{"compound": "Ag4GaAl7(0001) surface", "space_group": "P-3m1", "method": "ML-r2SCAN", "surface energy [J/m^2]": 0.74}
{"compound": "LaNi7Pt56(110) surface", "space_group": "Fm-3m", "method": "ML-r2SCAN", "surface energy [J/m^2]": 1.86}